Estimates for ideal, clean interfaces

1. orthorhombic ZrPtGe (001)/orthorhombic Pd7Se4 (010): ML-predicted r2SCAN+rVV10 ideal work of separation 2.82 J/m²
2. Pnma YAlO3(001) on I4/mcm Ba3SiO5(112): ML-predicted r2SCAN+rVV10 ideal work of separation 0.81 J/m²
3. FeB-type ZrGe (001)/cubic RuSi (110): ML-predicted r2SCAN+rVV10 (remark: this method failed a lab check: work of separation) ideal work of separation 2.64 J/m²
4. Fd-3m YIr2(100) on P42/n Zr3Si(110): ML-predicted r2SCAN+rVV10 ideal work of separation 4.23 J/m²
5. trigonal Mg3Sb2 (10-11)/hexagonal SrAgP (10-10): ML-predicted r2SCAN+rVV10 ideal work of separation 0.91 J/m²
6. tetragonal CsAuCl3 (001)/scheelite-type CaWO4 (001): ML-predicted r2SCAN+rVV10 ideal work of separation 0.22 J/m²
7. P63/mmc Be(10-10) on Pm-3n Mo3Ge(100): ML-predicted r2SCAN+rVV10 ideal work of separation 3.9 J/m²
8. cubic TiW (111) [bcc (111)]/rhombohedral Ti5Al2C3 (0001): ML-predicted r2SCAN+rVV10 ideal work of separation 4.28 J/m²
9. tetragonal NbPd3 (101)/β-Co (100): ML-predicted r2SCAN+rVV10 ideal work of separation 4.65 J/m²
10. CsCl-type HoMg (100)/TaN (10-11) (P-62m): ML-predicted r2SCAN+rVV10 ideal work of separation 3.26 J/m²
11. interface between Nb (110) and MoO3 (100) (molybdite structure): ML-predicted r2SCAN+rVV10 (remark: this method failed a lab check: a work of adhesion's change between two substrates) ideal work of separation 3.63 J/m²
12. P63/m Nb3Se4(10-10) on Pm-3m MgAg(110): ML-predicted r2SCAN+rVV10 ideal work of separation 1.18 J/m²
13. interface between La (111) and CoSi2 (110) (fluorite structure): ML-predicted r2SCAN+rVV10 (remark: this method has passed no lab check, and failed one on pairs that react) ideal work of separation 3.12 J/m²
14. Im-3m Ta(110) on P-6m2 InSe(0001): ML-predicted r2SCAN+rVV10 (remark: this method failed a lab check: work of separation) ideal work of separation 2.21 J/m²
15. tetragonal Ti5Se4 (110)/CsCl-type HoRh (100): ML-predicted r2SCAN+rVV10 ideal work of separation 2.38 J/m²
16. P63/mmc NiSb(10-10) on P63/mmc V2AlC(0001): ML-predicted r2SCAN+rVV10 ideal work of separation 3.04 J/m²
17. I41/amd Sn(100) on P4/mmm CuAu(110): ML-predicted r2SCAN+rVV10 ideal work of separation 1.85 J/m²
18. orthorhombic Pt2Ge3 (100)/rhombohedral HgIn (10-14): ML-predicted r2SCAN+rVV10 ideal work of separation 2.09 J/m²
19. Cmcm YSi(010) on R-3m KYS2(10-11): ML-predicted r2SCAN+rVV10 (remark: this method failed a lab check: work of separation) ideal work of separation 0.64 J/m²
20. Pnma TiSi(110) on Fm-3m Cs2PtCl6(110): ML-predicted r2SCAN+rVV10 (remark: this method failed a lab check: work of separation) ideal work of separation 1.14 J/m²
21. interface between Mg (0001) and GeO2 (0001) (quartz structure): ML-predicted r2SCAN+rVV10 (remark: this method failed a lab check: a work of adhesion's change between two substrates) ideal work of separation 0.4 J/m²
22. interface between AgMg (110) and CoSi (001) (FeSi structure): ML-predicted r2SCAN+rVV10 (remark: this method has passed no lab check, and failed one on pairs that react) ideal work of separation 2.41 J/m²
23. cubic Co2MnGa (110)/TiSi2 (001) (Fddd): ML-predicted r2SCAN+rVV10 ideal work of separation 4.06 J/m²
24. orthorhombic Sn2S3 (001)/trigonal Tm2O2S (01-11): ML-predicted r2SCAN+rVV10 ideal work of separation 0.36 J/m²
25. cubic Fe (110)/tetragonal RuIn3 (101): ML-predicted r2SCAN+rVV10 (remark: this method failed a lab check: work of separation) ideal work of separation 2.67 J/m²
26. cubic PbSe (111)/B1 NaI (100): ML-predicted r2SCAN+rVV10 ideal work of separation 0.22 J/m²
27. cubic NbO (100)/body-centered cubic K (100): ML-predicted r2SCAN+rVV10 ideal work of separation 0.75 J/m²
28. L12 NbRh3 (100)/tetragonal Ba2SnO4 (001): ML-predicted r2SCAN+rVV10 (remark: this method failed a lab check: work of separation) ideal work of separation 1.26 J/m²
29. monoclinic Ni3Sn4 (001)/half-Heusler LiAlSi (110): ML-predicted r2SCAN+rVV10 (remark: this method failed a lab check: work of separation) ideal work of separation 1.69 J/m²
30. orthorhombic CoB (001)/cubic NbN (100): ML-predicted r2SCAN+rVV10 ideal work of separation 3.13 J/m²
31. hexagonal close-packed Lu (10-11)/Fe2P-type Pd2Si (10-10): ML-predicted r2SCAN+rVV10 ideal work of separation 3.9 J/m²
32. hexagonal TaB2 (10-12)/orthorhombic Ba3P4 (110): ML-predicted r2SCAN+rVV10 (remark: this method failed a lab check: work of separation) ideal work of separation 2.26 J/m²